Estimates, from a fitted model

For each compound: ML-estimated room-temperature thermal conductivity [W/(m K)]; ML-estimated incompressibility [gigapascals]; ML-estimated volume per atom [Å³]; ML-estimated hardness [GPa]; ML-estimated energy of formation [eV per atom]
Cs3Tl2Hg2Cl9 is 0.352 19 33.4 0.57 -1.46
Ba3BiV3O12 (Ibca) is 1.41 61 16.25 3.82 -2.73
MnTe0.71Se0.29 is 1.99 39 26.2 1.39 -0.61
Ba1 S2 Ti6 is 3.36 90 18.42 5.9 -0.88
Ca1.008Mg0.9446Ni0.0394Fe0.005Mn0.003C2O6 is 5.7 100 10.58 3.87 -2.38
HgSe0.91S0.09 is 0.68 56 27.5 0.414 -0.23
Al1 Ba1 Se1 is 8.5 43 30.0 2.33 -1.45
Zn0.97Mg0.03SnPAs is 3.57 65 23.9 5.4 -0.28